Machine-learning estimates, not calculations

{"formula": "MoSi₂ (101) with a BiTi₈O₇ (010) overlayer", "xc": "ML-estimated r²SCAN+rVV10", "work of interfacial separation [J m⁻²]": 2.02}
{"formula": "PrH₂ (110) with a LaRu₂ (100) overlayer", "xc": "ML-estimated r²SCAN+rVV10", "work of interfacial separation [J m⁻²]": 2.43}
{"formula": "P-6m2 WC(10-11) on I4/mmm In(110)", "xc": "ML-estimated r²SCAN+rVV10", "work of interfacial separation [J m⁻²]": 2.46}
{"formula": "ZnSnSb₂ (110) with a KPrS₂ (101̄4) overlayer", "xc": "ML-estimated r²SCAN+rVV10", "work of interfacial separation [J m⁻²]": 0.47}
{"formula": "hexagonal Co (101̄0) with a Ti₃Se₄ (101̄0) overlayer", "xc": "ML-estimated r²SCAN+rVV10", "work of interfacial separation [J m⁻²]": 1.96}
{"formula": "KInTe₂ (211) with a cubic PbTiO₃ (110) overlayer", "xc": "ML-estimated r²SCAN+rVV10", "work of interfacial separation [J m⁻²]": 0.62}
{"formula": "SrMg₂Sb₂ (0001) with a CoGa (111) overlayer", "xc": "ML-estimated r²SCAN+rVV10", "remark": "this method failed a lab check: work of separation", "work of interfacial separation [J m⁻²]": 2.11}
{"formula": "cubic C (110) with a Sr (101̄0) overlayer", "xc": "ML-estimated r²SCAN+rVV10", "remark": "this method failed a lab check: work of separation", "work of interfacial separation [J m⁻²]": 2.63}
{"formula": "Ho (101̄0) with a HfMo₂ (110) overlayer", "xc": "ML-estimated r²SCAN+rVV10", "work of interfacial separation [J m⁻²]": 3.64}
{"formula": "I4/mmm In(101) on Pm-3m VTc(110)", "xc": "ML-estimated r²SCAN+rVV10", "work of interfacial separation [J m⁻²]": 2.98}
{"formula": "Zr₂N₂S (0001) with a GaAsO₄ (0001) overlayer", "xc": "ML-estimated r²SCAN+rVV10", "work of interfacial separation [J m⁻²]": 1.71}
{"formula": "hexagonal CdSe (101̄0) with a V₃B₄ (112) overlayer", "xc": "ML-estimated r²SCAN+rVV10", "remark": "this method failed a lab check: work of separation", "work of interfacial separation [J m⁻²]": 1.37}
{"formula": "PtSi (011) with a NbPd₃ (112) overlayer", "xc": "ML-estimated r²SCAN+rVV10", "work of interfacial separation [J m⁻²]": 3.16}
{"formula": "ZnSnAs₂ (110) with a ZnSe (110) overlayer", "xc": "ML-estimated r²SCAN+rVV10", "work of interfacial separation [J m⁻²]": 1.23}
{"formula": "CdTe (100) with a NbIr₃ (111) overlayer", "xc": "ML-estimated r²SCAN+rVV10", "remark": "this method failed a lab check: work of separation", "work of interfacial separation [J m⁻²]": 1.97}
{"formula": "TiTc (111) with a Sn (101) overlayer", "xc": "ML-estimated r²SCAN+rVV10", "work of interfacial separation [J m⁻²]": 3.44}